Estimates, from a fitted model

Columns: ML-estimated volume modulus [GPa]; ML-estimated volume per atom [Å³]
Ti3VSi4 153 14.35
CeLaO3 119 16.34
O3F 5.1 13.98
Sc0.85Zr0.15F3.3 69 14.97
Nd2BeTe2S2O14 54 13.82
SrH6O6S4 19.7 13.20
Be3Al1.95Cr0.05Si6O18 175 11.79
EuNaO2 90 14.39